ML estimates for materials that may not exist

crystal & space group & system & functional & remark & result \\
\hline
K7Mo12S16 & P1 & (001) surface & an ML model of the study of adsorption in HSE06 (starting from r2SCAN's structures) & - & HSE06 adsorption energy of H 0.0 eV \\
MgZr$_2$O$_2$(PO$_4$)$_2$ & P2$_1$/c & interstitial O & ML-HSE06 hybrid DFT & further charges may be stable & (+/0) CTL above the VBM 1.6 eV \\
amorphous As7P56Se37 & - & - & ML-r2SCAN with HSE06's shift & a learned potential made the glass; this method failed a lab check & estimated Tauc optical gap 1.5 eV \\
Cr in Cu at 900 K & - & - & ML-r2SCAN meta-GGA & - & ΔG$_{seg}$ (bulk → GB) -0.3 eV \\
melt-quenched amorphous Ni$_{60}$Ta$_{35}$P$_5$ & - & - & ML-r2SCAN meta-GGA & a learned potential made the glass & mass density (ρ) 12.7 g/cc \\
Sc2MoO & Cmmm & - & ML-r2SCAN meta-GGA & - & ΔH$_f$ -1.6 eV per atom \\
Sb2Sc7Ge6CdTe24 & R3m & (0001) surface & an ML model of the study of adsorption in HSE06+D4 (starting from r2SCAN's structures) & - & N* adsorption energy ΔE$_{ads}$ (hybrid DFT, HSE06+D4) 1.3 eV \\
Cs$_2$SrU$_3$Se$_8$ (cesium strontium uranium selenide) & R3m & Nb on the U site, in the growth that favours it most & ML-r2SCAN+rVV10 with HSE06 band edges & further charges may be stable & defect formation energy with E$_F$ halfway between the VBM and CBM 1.3 eV \\